Estimates, from a fitted model

Columns: ML-estimated formation enthalpy [eV/atom]; ML-estimated shear modulus G [GPa]; ML-estimated hardness [GPa]; ML-estimated Debye characteristic temperature [K]
As₂Se₇Sn₂ is -0.28 13.4 0.91 170
ordered MnBr₁.₂Cl₀.₈ is -1.4 10.7 0.87 183
Cl₃Tl is -0.8 6.1 0.464 123
Cd₃Gd is -0.32 25.0 1.67 195
MgAs2 is -0.41 19.6 3.43 267
As₂HgSr₂ is -0.9 25.8 2.34 213
Fm-3m Cl₆Sc₂W is -1.9 15.1 2.33 212
NbH5 is 0.05 23.0 2.95 398
O₁₁P₂Se₂ is -1.4 40.7 5.1 453
Ca0.95Sr0.05SeO4 is -1.9 36.2 2.80 414
GdCo₀.₇₅Cr₀.₂₅O₂.₉₆₈ is -2.7 61 8.0 405
Pnma NaORb is -1.3 15.2 1.49 264
Mg₅Si₂ is -0.17 42.5 5.0 541
CaN₂V is -1.3 85 11.8 583
CaH₄O₆Te is -1.6 28.2 2.12 414
KGa(SO4)2 is -1.9 26.1 3.58 388
Dy₂O₇Zr₂ is -3.8 92 12.5 517
Co2Cu is 0.06 67 1.98 413
R-3c Ca₃N is -0.67 12.6 1.83 281
F-43m Ag₁₇Sb₄ is 0.01 20.0 1.72 176
Br₄CoK₂ is -1.5 7.0 0.58 151
Pn-3m Ca₂O is -2.1 16.2 2.20 339
BiGaI₄Te is -0.50 8.2 0.88 117
BiGd₇O₁₂ is -3.4 57 7.1 360